Surrogate-model predictions (not calculations).

We ran ML-HSE06 + spin-orbit coupling on the junction between In₀.₂₅Ga₀.₇₅As₀.₆₂₅Sb₀.₃₇₅ and In₀.₆₈₇₅Ga₀.₃₁₂₅As₀.₁₈₇₅P₀.₈₁₂₅, (001) orientation, at the in-plane lattice constant of GaSb (remark: this method failed a lab check) and found that its conduction band offset Ec(In₀.₆₈₇₅Ga₀.₃₁₂₅As₀.₁₈₇₅P₀.₈₁₂₅) − Ec(In₀.₂₅Ga₀.₇₅As₀.₆₂₅Sb₀.₃₇₅) is 0.12 eV. When the junction between GaSb and ZnSe, (001) orientation, at the in-plane lattice constant of GaSb is calculated with ML-HSE06 + spin-orbit coupling (remark: this method failed a lab check), the conduction band offset Ec(ZnSe) − Ec(GaSb) is -0.30 eV. We ran ML-HSE06 + spin-orbit coupling on the junction between ZnTe and InGaSb (25% In), (110) orientation, at the in-plane lattice constant of In₀.₃₁₂₅Ga₀.₆₈₇₅As (remark: this method failed a lab check) and found that its conduction band offset Ec(In₀.₂₅Ga₀.₇₅Sb) − Ec(ZnTe) is -0.66 eV. When the junction between GaN and Mg₀.₁₂₅Cd₀.₀₆₂₅Zn₀.₈₁₂₅O, (0001) orientation, at the in-plane lattice constant of Mg₀.₁₂₅Zn₀.₈₇₅O is calculated with ML-HSE06 + spin-orbit coupling (remark: this method failed a lab check), the conduction band offset Ec(Mg₀.₁₂₅Cd₀.₀₆₂₅Zn₀.₈₁₂₅O) − Ec(GaN) is -0.31 eV.